ML estimates.

With ML-r2SCAN, we obtain for amorphous Ta54As46 oxide (remark: a learned potential made the glass) a predicted gap with tail states of 3.6 eV.
With ML-r2SCAN, we obtain for amorphous Al45As41La14 oxynitride with 34% N (remark: a learned potential made the glass) a predicted gap with tail states of 2.8 eV.
With ML-r2SCAN+D3, we obtain for amorphous Ga13Te87 (remark: a learned potential made the glass) a predicted gap without tail states of 0.9 eV.
With ML-r2SCAN, we obtain for amorphous Sb80Al17Mg3 oxynitride with 27% N (remark: a learned potential made the glass) a predicted gap with tail states of 2.1 eV.
Calculations on amorphous Si41Y30Ba29 oxide with ML-HSE06 (remark: a learned potential made the glass) yield a predicted gap with tail states of 5.3 eV.
With ML-HSE06, we obtain for amorphous germanium-arsenic-antimony-selenium (11 at.% Ge, 18 at.% As, 20 at.% Sb and 51 at.% Se) (remark: a learned potential made the glass) a predicted gap without tail states of 2.0 eV.
Calculations on amorphous germanium-silicon-sulfur (27 at.% Ge, 5 at.% Si and 68 at.% S) with ML-r2SCAN+D3 (remark: a learned potential made the glass) yield a predicted gap without tail states of 2.4 eV.
With ML-HSE06, we obtain for amorphous gallium-antimony-selenium (5 at.% Ga, 15 at.% Sb and 80 at.% Se) (remark: a learned potential made the glass) a predicted gap without tail states of 1.6 eV.